Estimates for ideal, clean interfaces

{"formula": "CdF2 (110) with a Sr3SnO (100) overlayer", "xc": "surrogate r2SCAN+rVV10", "remark": "this method failed a lab check: work of separation", "work of separation [J/m²]": 2.23}
{"formula": "Pnma CoB(110) on I4/mmm Ba2ZrO4(001)", "xc": "surrogate r2SCAN+rVV10", "remark": "this method failed a lab check: work of separation", "work of separation [J/m²]": 1.11}
{"formula": "LaOF (101) with a TaSi2 (0001) overlayer", "xc": "surrogate r2SCAN+rVV10", "remark": "this method failed a lab check: work of separation", "work of separation [J/m²]": 1.55}
{"formula": "P-4m2 Si3Ge(112) [diamond structure (110)] on Pbca ZnAs(010)", "xc": "surrogate r2SCAN+rVV10", "work of separation [J/m²]": 1.97}
{"formula": "P-3m1 SrZn2P2(0001) on P63/mmc MoTe2(0001)", "xc": "surrogate r2SCAN+rVV10", "work of separation [J/m²]": 0.42}
{"formula": "NaLuS2 (10-14) with a TmTl (110) overlayer", "xc": "surrogate r2SCAN+rVV10", "remark": "this method failed a lab check: work of separation", "work of separation [J/m²]": 1.09}
{"formula": "Pm-3m HfRu(111) on P6/mmm YGa2(10-11)", "xc": "surrogate r2SCAN+rVV10", "work of separation [J/m²]": 3.6}
{"formula": "YCuS2 (001) with a CoPt (001) overlayer", "xc": "surrogate r2SCAN+rVV10", "remark": "this method failed a lab check: work of separation", "work of separation [J/m²]": 1.86}
{"formula": "TiW (110) [bcc (110)] with a Pd2Si (10-10) overlayer", "xc": "surrogate r2SCAN+rVV10", "work of separation [J/m²]": 4.32}
{"formula": "hexagonal La (0001) with an Ir2Si (001) overlayer", "xc": "surrogate r2SCAN+rVV10", "work of separation [J/m²]": 3.89}
{"formula": "Pm-3m BaMoO3(110) on Cmcm NbB(010)", "xc": "surrogate r2SCAN+rVV10", "work of separation [J/m²]": 2.89}
{"formula": "Ag2BaGeS4 (100) with a RbLuSe2 (0001) overlayer", "xc": "surrogate r2SCAN+rVV10", "work of separation [J/m²]": 0.33}
{"formula": "P6/mmm YbSi2(11-20) on F-43m InP(111)B", "xc": "surrogate r2SCAN+rVV10", "remark": "this method failed a lab check: work of separation", "work of separation [J/m²]": 1.42}
{"formula": "Cu3Al (100) with a V3Sb (110) overlayer", "xc": "surrogate r2SCAN+rVV10", "work of separation [J/m²]": 4.03}
{"formula": "CoGa (111) with a Tm (10-10) overlayer", "xc": "surrogate r2SCAN+rVV10", "work of separation [J/m²]": 4.09}
{"formula": "Al (110) with a CrO2 (110) overlayer", "xc": "surrogate r2SCAN+rVV10", "work of separation [J/m²]": 3.21}